ML-r²SCAN predicts that the a-HfO₂–AgFe interface, with 7 O/nm² at the interface (remark: a learned potential made the glass) has a work of separation W_sep without relaxation of 2.7 J/m².
ML-r²SCAN gives the a-HfSiO₄–crystalline Ir₃W interface (remark: a learned potential made the glass) a work of separation W_sep without relaxation of 1.3 J/m².
ML-r²SCAN gives the a-Al₂O₃–Zr₃Sr interface (remark: a learned potential made the glass) a work of separation W_sep without relaxation of 2.5 J/m².
ML-r²SCAN predicts that the a-SiO₂–MnNb interface (remark: a learned potential made the glass) has a work of separation W_sep without relaxation of 1.9 J/m².
ML-r²SCAN predicts that Os3Cr on amorphous HfO2 (remark: a learned potential made the glass) has a work of separation W_sep without relaxation of 2.5 J/m².
ML-r²SCAN predicts that the a-HfO₂–largely disordered LuW interface, with 2 O/nm² at the interface (remark: a learned potential made the glass) has a work of separation W_sep without relaxation of 4.3 J/m².
ML-r²SCAN gives Pt3Sc on amorphous HfSiO4 (remark: a learned potential made the glass) a work of separation W_sep without relaxation of 1.5 J/m².
ML-r²SCAN predicts that the a-HfO₂–Pd₃Pt interface, with 2 O/nm² at the interface (remark: a learned potential made the glass) has a work of separation W_sep without relaxation of 1.9 J/m².
ML-r²SCAN gives Nb3Co on amorphous ZrO2 (remark: a learned potential made the glass) a work of separation W_sep without relaxation of 3.3 J/m².
ML-r²SCAN predicts that the a-HfO₂–crystalline PtTiC₂ interface (remark: a learned potential made the glass) has a work of separation W_sep without relaxation of 1.8 J/m².
ML-r²SCAN predicts that the a-ZrO₂–W₃Y interface (remark: a learned potential made the glass) has a work of separation W_sep without relaxation of 3.6 J/m².
ML-r²SCAN predicts that the a-HfO₂–crystalline MoVN₂ interface, with 7 O/nm² at the interface (remark: a learned potential made the glass) has a work of separation W_sep without relaxation of 3.6 J/m².
ML-r²SCAN gives the a-HfO₂–Bi₃Pd interface, with 2 O/nm² at the interface (remark: a learned potential made the glass) a work of separation W_sep without relaxation of 1.3 J/m².
ML-r²SCAN gives the a-Al₂O₃–GaRh interface (remark: a learned potential made the glass) a work of separation W_sep without relaxation of 0.9 J/m².
ML-r²SCAN gives Zr3W on amorphous HfO2 with 4.5 O/nm² between them (remark: a learned potential made the glass) a work of separation W_sep without relaxation of 3.5 J/m².
ML-r²SCAN predicts that W3Ti on amorphous Al2O3 (remark: a learned potential made the glass) has a work of separation W_sep without relaxation of 3.0 J/m².
ML-r²SCAN gives the a-Al₂O₃–CaIr interface, with 7 O/nm² at the interface (remark: a learned potential made the glass) a work of separation W_sep without relaxation of 2.4 J/m².
ML-r²SCAN predicts that largely disordered LuTi on amorphous Al2O3 (remark: a learned potential made the glass) has a work of separation W_sep without relaxation of 4.7 J/m².
ML-r²SCAN predicts that the a-HfSiO₄–crystalline NbTaN₂ interface, with 4.5 O/nm² at the interface (remark: a learned potential made the glass) has a work of separation W_sep without relaxation of 3.1 J/m².
ML-r²SCAN predicts that the a-ZrO₂–Fe₃Si interface, with 4.5 O/nm² at the interface (remark: a learned potential made the glass) has a work of separation W_sep without relaxation of 2.9 J/m².
ML-r²SCAN gives the a-HfO₂–Ba₃Au interface, with 7 O/nm² at the interface (remark: a learned potential made the glass) a work of separation W_sep without relaxation of 2.8 J/m².
ML-r²SCAN gives the a-HfSiO₄–Ni₃La interface (remark: a learned potential made the glass) a work of separation W_sep without relaxation of 1.7 J/m².
ML-r²SCAN predicts that the a-ZrO₂–crystalline Zr₃Hf interface (remark: a learned potential made the glass) has a work of separation W_sep without relaxation of 4.4 J/m².
ML-r²SCAN predicts that the a-Al₂O₃–Y₃La interface (remark: a learned potential made the glass) has a work of separation W_sep without relaxation of 3.8 J/m².
ML-r²SCAN predicts that the a-HfO₂–crystalline Mo₃Ti interface (remark: a learned potential made the glass) has a work of separation W_sep without relaxation of 2.9 J/m².
ML-r²SCAN predicts that the a-Al₂O₃–crystalline TaRhN₂ interface (remark: a learned potential made the glass) has a work of separation W_sep without relaxation of 1.3 J/m².
ML-r²SCAN gives the a-HfO₂–crystalline Ag₃Ta interface (remark: a learned potential made the glass) a work of separation W_sep without relaxation of 1.8 J/m².
ML-r²SCAN predicts that the a-HfO₂–Al₃Sr interface (remark: a learned potential made the glass) has a work of separation W_sep without relaxation of 1.9 J/m².
ML-r²SCAN gives the a-ZrO₂–PtV interface, with 2 O/nm² at the interface (remark: a learned potential made the glass) a work of separation W_sep without relaxation of 3.4 J/m².
ML-r²SCAN gives the a-HfSiO₄–crystalline Al₃Co interface, with 2 O/nm² at the interface (remark: a learned potential made the glass) a work of separation W_sep without relaxation of 1.5 J/m².
ML-r²SCAN predicts that the a-SiO₂–YTa interface (remark: a learned potential made the glass) has a work of separation W_sep without relaxation of 2.9 J/m².
ML-r²SCAN predicts that the a-Al₂O₃–ScV interface (remark: a learned potential made the glass) has a work of separation W_sep without relaxation of 3.9 J/m².